# Predictions of a model fitted to DFT (not calculations)

ML-r2SCAN+rVV10 gives Zn20.5Zr10.8Sn8.8O59.8 glass (remark: a learned potential made the glass) a formation energy per atom (E_form) of -2.3 eV atom⁻¹.

ML-r2SCAN+rVV10 predicts that GeSbTeSe glass (atomic ratio Ge:Sb:Te:Se = 26:19:49:6) (remark: a learned potential made the glass) has a formation energy per atom (E_form) of 0.0 eV atom⁻¹.

ML-r2SCAN gives amorphous Mo29Ta71 (remark: a learned potential made the glass) a formation energy per atom (E_form) of 0.2 eV atom⁻¹.

ML-r2SCAN+rVV10 gives amorphous Hf92La8 oxide (remark: a learned potential made the glass) a formation energy per atom (E_form) of -3.8 eV atom⁻¹.

ML-r2SCAN+rVV10 predicts that amorphous Sb86Pb14 oxide (remark: a learned potential made the glass) has a formation energy per atom (E_form) of -1.4 eV atom⁻¹.

ML-r2SCAN+rVV10 predicts that B24.8Bi15.2O60 glass (remark: a learned potential made the glass) has a formation energy per atom (E_form) of -2.0 eV atom⁻¹.

ML-r2SCAN+rVV10 gives amorphous Ta65Ti30Al5 oxide (remark: a learned potential made the glass) a formation energy per atom (E_form) of -3.1 eV atom⁻¹.

ML-r2SCAN+rVV10 gives Hf–Sr–O–N glass (33.6 at.% Hf, 2.9 at.% Sr, 50.1 at.% O and 13.3 at.% N) (remark: a learned potential made the glass) a formation energy per atom (E_form) of -3.3 eV atom⁻¹.

ML-r2SCAN predicts that glassy FeNiTaB (atomic ratio Fe:Ni:Ta:B = 44:33:7:16) (remark: a learned potential made the glass) has a formation energy per atom (E_form) of 0.0 eV atom⁻¹.

ML-r2SCAN predicts that FeBP glass (atomic ratio Fe:B:P = 60:34:6) (remark: a learned potential made the glass) has a formation energy per atom (E_form) of -0.1 eV atom⁻¹.

ML-r2SCAN+rVV10 predicts that AlN9 glass (3.100 g/cm3) (remark: a learned potential made the glass) has a formation energy per atom (E_form) of 0.1 eV atom⁻¹.

ML-r2SCAN+rVV10 predicts that amorphous In76Ga24 oxide (remark: a learned potential made the glass) has a formation energy per atom (E_form) of -1.8 eV atom⁻¹.

ML-r2SCAN predicts that glassy CoNiHfSi (atomic ratio Co:Ni:Hf:Si = 48:21:14:17) (remark: a learned potential made the glass) has a formation energy per atom (E_form) of -0.2 eV atom⁻¹.

ML-r2SCAN+rVV10 predicts that BiN glass (atomic ratio Bi:N = 44:56, 2.488 g/cm3) (remark: a learned potential made the glass) has a formation energy per atom (E_form) of 0.2 eV atom⁻¹.

ML-r2SCAN+rVV10 predicts that Lu26.4Si11.3O62.3 glass (remark: a learned potential made the glass) has a formation energy per atom (E_form) of -3.5 eV atom⁻¹.

ML-r2SCAN predicts that glassy FeHfP (atomic ratio Fe:Hf:P = 66:10:24) (remark: a learned potential made the glass) has a formation energy per atom (E_form) of -0.3 eV atom⁻¹.